Crystal  Space group  Case  Method  Remark  Result
amorphous B42Al22La22Mo14 oxide  -  -  ML-r2SCAN+rVV10  a learned potential made the glass  elastic modulus (E) 66 GPa
hexagonal Bi$_2$Ge$_3$O$_9$  P6$_3$/m, No. 176  $\mathrm{C_{Bi}}$  an ML model of the study of a defect (r2SCAN, against HSE06's band edges, with one trapped carrier's self-interaction removed)  further charges may be stable  defect formation energy at mid-gap under the most favorable growth conditions 3.0 eV